Learned estimates of DFT results (not first-principles results):

GdAl5 (Cmmm) was studied in ML-r²SCAN, where its bare plasma frequency ωpl equals 5.1 eV.
ScPdBaAs2 (No. 139) was studied in ML-r²SCAN, where its bare plasma frequency ωpl equals 2.9 eV.
Within ML-r²SCAN, from the Fermi surface, AgFe2Y5 (No. 140) is found to have a mean plasma energy ħω_p of 1.8 eV.
Ga2Ti3 (No. 127) was studied in ML-r²SCAN, where its bare plasma frequency ωpl equals 2.4 eV.
Within ML-r²SCAN, Nb3Al3Cr20Cd2Au2 (Pmmm) is found to have a bare plasma frequency ωpl of 1.8 eV.
WNb2Ge6 (No. 12) was studied in ML-r²SCAN+rVV10, where its bare plasma frequency ωpl equals 2.4 eV.
Ca2Ni3PtGa4 (P-4m2) was studied in ML-r²SCAN, where its bare plasma frequency ωpl equals 4.6 eV.
Ni3NbN4O16 (No. 187) was studied in ML-r²SCAN+U, where its bare plasma frequency ωpl equals 0.6 eV.
Within ML-r²SCAN, InRh6Sc5 (No. 65) is found to have a bare plasma frequency ωpl of 3.0 eV.
Ir3NiLa2O12 (No. 12) was studied in ML-r²SCAN+U, where its bare plasma frequency ωpl equals 1.1 eV.
BiLa4AsTe2 (No. 31) was studied in ML-r²SCAN+rVV10, where its bare plasma frequency ωpl equals 2.7 eV.
Al3AgLa (No. 63) was studied in ML-r²SCAN, where its bare plasma frequency ωpl equals 3.9 eV.
Sn6V60Ge9Sb5 (No. 164) was studied in ML-r²SCAN, where its bare plasma frequency ωpl equals 1.6 eV.
Pd6CrFe (No. 187) was studied in ML-r²SCAN, where its bare plasma frequency ωpl equals 3.6 eV.
Within ML-r²SCAN, InCuAg2F6 (No. 139) is found to have a bare plasma frequency ωpl of 1.0 eV.
Within ML-r²SCAN, ScY4Hf4 (No. 14) is found to have a bare plasma frequency ωpl of 1.9 eV.
Within ML-r²SCAN+rVV10, Bi3Sr4Br (No. 221) is found to have a bare plasma frequency ωpl of 2.8 eV.
Cu12Zn10Ti3YGe2 (No. 136) was studied in ML-r²SCAN, where its bare plasma frequency ωpl equals 3.0 eV.
Within ML-r²SCAN, Fe3AlZr8Si3 (No. 124) is found to have a bare plasma frequency ωpl of 1.8 eV.
Within ML-r²SCAN, Zn8Ru4Mg (No. 139) is found to have a bare plasma frequency ωpl of 4.5 eV.
Ag2PdLa8 (No. 12) was studied in ML-r²SCAN, where its bare plasma frequency ωpl equals 2.3 eV.
Within ML-r²SCAN, Mg5V3Rh (R3m) is found to have a bare plasma frequency ωpl of 2.5 eV.
Within ML-r²SCAN, Ru2Sr3O9 (No. 167) is found to have a bare plasma frequency ωpl of 0.8 eV.
Within ML-r²SCAN, AuAgZr6 (No. 139) is found to have a bare plasma frequency ωpl of 3.2 eV.
Within ML-r²SCAN, Ag5Y4Sr (No. 123) is found to have a bare plasma frequency ωpl of 4.4 eV.
Pd12GaCu3 (I4) was studied in ML-r²SCAN, where its bare plasma frequency ωpl equals 4.1 eV.
Within ML-r²SCAN, Y2InGa8 (P4/mmm) is found to have a bare plasma frequency ωpl of 5.8 eV.
Rh5La2GeSi2 (No. 127) was studied in ML-r²SCAN, where its bare plasma frequency ωpl equals 3.4 eV.
Within ML-r²SCAN, Pt5Ni3Al15Y6Sr2 (No. 8) is found to have a bare plasma frequency ωpl of 3.1 eV.
Within ML-r²SCAN, Mn3LaSe6 (No. 146) is found to have a bare plasma frequency ωpl of 1.4 eV.
Ca2Pt3CuAl4 (P-4m2) was studied in ML-r²SCAN, where its bare plasma frequency ωpl equals 4.9 eV.
Within ML-r²SCAN, Ni5MgZn6 (No. 65) is found to have a bare plasma frequency ωpl of 5.7 eV.